| Formula | Symmetry | System | Theory | VBM depth below vacuum [eV] |
|---|---|---|---|---|
| (0 0 1)-oriented Rb₂UTe₃ surface | No. 12 | from the bulk band edges | ML-HSE06 | 2.9 |
| (0001)-oriented Ca₂RhF₈ surface | No. 143 | from the bulk band edges | ML-r2SCAN | 8.5 |
| Ru11ReO48 | P1 | (010) surface, from the bulk band edges | ML-r²SCAN+rVV10 | 7.9 |
| (5 1 0)-oriented LiAgCdAl₂S₅ surface | No. 21 | from the bulk band edges | ML-HSE06 | 6.8 |